The (120) surface of Ti6SiGe3Pt2O24 [P-1] was studied in ML-r²SCAN, where its ionization potential (IP) equals 7.13 eV.
Within ML-r²SCAN, Bi4Ca3 [Fdd2] is found to have an E_f of -0.76 eV atom⁻¹.
Within ML-HSE, the (26-1) surface of Li4CoTiO6 [C2] (from the bulk band edges) is found to have an ionization potential (IP) of 6.92 eV.
Within ML-r²SCAN, TaTi3C3 [Cmcm] is found to have an electron-phonon resistivity at 300 K of 36.2 uOhm cm.
a TaS2 contact to SnSe2 monolayer was studied in ML-r2SCAN+rVV10, where its energy per unit area to separate the interface into unrelaxed slabs equals 0.25 J m⁻².
The (001) face of Ir2VTi [P4/mmm] was studied in ML-r²SCAN, where its γ_surf equals 2.85 J m⁻².
Within ML-r2SCAN+rVV10 with HSE06 band edges, the InP(111)B/Mg2GeO4(110) heterojunction is found to have a ΔE_v (InP relative to Mg2GeO4) of 2.71 eV.
Within ML-r2SCAN+rVV10, As2Ge [P-62m] is found to have a modulus of rigidity of 20.3 GPa.
Within ML-r2SCAN+rVV10, C2/m Sb2AsS2(20-1) on Pnma Sb2Se3(100) (remark: this method failed a lab check) is found to have a work of separation of 0.29 J m⁻².
Within ML-r²SCAN, CoIrS [Pca21] (remark: without LO-TO splitting) is found to have an ω_max(Γ) of 403 cm⁻¹.
Within ML-r2SCAN with HSE06 band edges, the interface between HfGe and GaN(0001) (remark: this method failed a lab check) is found to have an n-type barrier height of 0.66 eV.
Os(0001) on SnO2(100) (rutile structure) was studied in ML-r2SCAN+rVV10 (remark: this method failed a lab check), where its work of separation equals 2.21 J m⁻².
CdMgF4 [I4/mcm] (at 300 K) was studied in ML-r²SCAN, where its lattice thermal conductivity without isotope scattering equals 3.9 W/(m·K).
Within ML-r2SCAN+rVV10, amorphous Zr0.72Ti0.17Si0.11O2 (remark: a learned potential made the glass) is found to have a formation energy per atom of -3.53 eV atom⁻¹.
a film of Sn(100) on LiGaO2(100) was studied in ML-r2SCAN+rVV10 with HSE06 band edges, where its n-type barrier height equals 1.62 eV.
PdLa2Ge3 [Fmmm] was studied in ML-r²SCAN, where its free-carrier plasma frequency equals 2.59 eV.